Machine-learning estimates for known or invented materials

| Formula | Method | Electron barrier [eV] |
|---|---|---|
| Al3Sc(111) on MgO(110) (rock salt structure) | ML-r²SCAN+rVV10 with HSE06 band edges | 2.37 |
| Rh(001) on Li2SiO3(100) (lithium metasilicate structure) | ML-r²SCAN+rVV10 with HSE06 band edges | 3.35 |
| Tl (0001)/KBr (001) (rock salt structure) stack | ML-r²SCAN+rVV10 with HSE06 band edges | 2.12 |
| Al (001)/LaAlO3 (10−10) (rhombohedral perovskite structure) stack | ML-r²SCAN+rVV10 with HSE06 band edges | 1.31 |
| Hf (0001)/TiO2 (110) (brookite structure) stack | ML-r²SCAN+rVV10 with HSE06 band edges | 0.21 |
| Cu3Au(111) on LaScO3(001) (orthorhombic perovskite structure) | ML-r²SCAN+rVV10 with HSE06 band edges | 2.68 |
| Au (111)/AlN (11−20) (wurtzite structure) stack | ML-r²SCAN+rVV10 with HSE06 band edges | 3.31 |
| W (110)/Sb2O3 (100) (valentinite structure) stack | ML-r²SCAN+rVV10 with HSE06 band edges | 1.22 |
| Os(0001) on LaGaO3(010) (orthorhombic perovskite structure) | ML-r²SCAN+rVV10 with HSE06 band edges | 2.74 |
| La (111)/YF3 (001) (β-YF3 structure) stack | ML-r²SCAN+rVV10 with HSE06 band edges | 2.69 |
| Sn (100)/PbWO4 (001) (scheelite structure) stack | ML-r²SCAN+rVV10 with HSE06 band edges | 1.13 |
| TiN(001) on HfGeO4(001) (scheelite structure) | ML-r²SCAN+rVV10 with HSE06 band edges | 1.32 |